Properties predicted by machine learning for materials that may not exist

| compound | functional | remark | density [g/cm³] |
|---|---|---|---|
| amorphous Ni63B24W13 | ML-r2SCAN | a learned potential made the glass | 10.48 |
| amorphous arsenic-tellurium-selenium (53 at.% As, 11 at.% Te and 36 at.% Se) | ML-r²SCAN+rVV10 | a learned potential made the glass | 4.67 |